Estimates, from a fitted model

Columns: ML-estimated linear thermal expansion coefficient [10⁻⁶/K]; ML-estimated Debye characteristic temperature [K]; ML-estimated formation enthalpy [eV per atom]; ML-estimated highest phonon frequency [THz]
NaTb0.15Pr0.85Ga4O8, 8.8 413 -2.5 24.3
Li0.95Na0.05MnRhO4, 11.9 445 -1.7 19.4
Ni2GaSn, 16.0 269 -0.33 6.67
SrZn4Se5, 11.8 247 -1.1 7.39
Rb3Na(WO4)2, 30.0 230 -2.3 28.1
monoclinic Cs3.2K0.8ZrO4 (P21/c), 22.9 184 -2.3 18.8
Mo0.05S2W0.95, 7.0 258 -0.9 13.6
Sr3Zr2CoF17, 15.0 346 -3.8 18.5
Se0.75As0.25S, 27.7 162 -0.02 12.5
cubic Sn0.89Ge0.11Te (Fm-3m), 19.2 198 -0.29 1.72
Ge3Co2, 13.4 381 -0.16 9.45
Zn2VO4, 9.4 459 -2.1 23.1
Fe1.2Rh0.8, 9.8 360 -0.14 7.55
LaCr0.6Mg0.4O3, 9.9 470 -3.2 21.4
Cd0.73Mg0.27, 27.1 208 -0.07 5.54
CoB2, 8.8 801 -0.19 26.6
LuInPb2O5, 11.6 270 -2.1 18.7
Sr2DyNbO6, 8.5 444 -3.4 23.6
ErCsO2, 12.8 300 -3.0 14.3
Sr0.95Ba0.05Al2Si2O8, 6.1 521 -3.4 32.9
monoclinic TaTe3 (P21/m), 13.5 167 -0.37 6.03
Hf0.96Zr0.04C, 7.2 568 -1.1 15.9
Sc0.63V0.37Co2, 11.8 402 -0.29 10.00
Ca5S4, 14.9 387 -2.2 8.60